To the reader: each result here is what a machine-learned model estimates the named functional would give, not a calculation or measurement. Some random noise has been added.

Applied to W on the Ge sublattice directly beside substitutional Si in Ge (remark: all defects neutral), ML-predicted HSE06 gives the binding energy as 0.5 eV.
The ML-predicted HSE06 value of the binding energy of the added interstitial for a single N interstitial trapped by a vacant site bordered by one Ge in substitutional positions in silicon (remark: all defects neutral) is 3.8 eV.
Result for the first-neighbour pair formed by the Ni_Ge substitutional defect and one C atom in place of a host Ge atom in germanium, ML-predicted HSE06 level, binding energy (separated minus paired, all defects neutral): about 0.4 eV.
We consider one Nb atom in an interstitial position bound to a vacancy decorated with one As on adjacent substitutional sites in silicon, for which the ML-predicted HSE06 capture energy (drop in energy on adding one neutral interstitial to the neutral cluster) is about 3.20 eV.
For the binding energy (separated minus paired, all defects neutral) of substitutional Mg on the Si site in the first coordination shell of interstitial Zr in silicon, ML-predicted HSE06 yields 2.3 eV.
In the ML-predicted HSE06 description of Si containing one Ni atom in an interstitial position attached to a complex of one vacancy and three Ga on adjoining lattice sites, the sequential binding energy (energy with which the preformed neutral cluster holds one further neutral interstitial) is about 1.5 eV.
ML-predicted HSE06 predicts the neutral complex binding energy for SiGe (F-43m) with the Sr_Ge substitutional defect sitting right next to the S_Si substitutional defect to be 3.1 eV.
The entry for the vacancy-centred Zn3SV cluster in silicon (remark: all defects neutral) records the ML-predicted HSE06 total binding energy as about 7.85 eV.
The predicted pair stabilization energy (energy saved by combining two neutral defects into a neutral complex) for As substituting for Si adjacent to one Ag atom in an interstitial position in SiGe, ordered as zinc blende (the real alloy is random), using ML-predicted HSE06, is 0.2 eV.
For the vacancy-centred Bi3ZnV cluster in Ge (Fd-3m) (remark: all defects neutral), the total binding energy expected from ML-predicted HSE06 is 6.16 eV.
Evaluating the pair binding strength (energy by which the neutral pair lies below its separate neutral constituents) for La on the Ge sublattice and Be at a site normally held by Si in adjacent positions in the SiGe (F-43m) lattice with ML-predicted HSE06 gives about 2.1 eV.
We report the ML-predicted HSE06 association energy (energy released on pairing, with all species neutral) for a complex of Au on the Si sublattice and Hf at a site normally held by Si at nearest-neighbour separation in SiGe, ordered as zinc blende (the real alloy is random) as 0.82 eV.
Note on one Na atom in place of a host Ge atom adjacent to the S_Si substitutional defect in SiGe, ordered as zinc blende (the real alloy is random): pair stabilization energy (energy saved by combining two neutral defects into a neutral complex) with ML-predicted HSE06 is 3.0 eV.
For a system consisting of Ge (Fd-3m) containing the Fe_Ge substitutional defect and B at an interstitial site as nearest neighbours, the ML-predicted HSE06 association energy (energy released on pairing, with all species neutral) is 2.2 eV.
The table lists the ML-predicted HSE06 defect-pair binding energy (all species neutral, positive for attraction) for F occupying one Ge site with the Cr_i defect as its nearest neighbour in Ge (Fd-3m) as 2.2 eV.
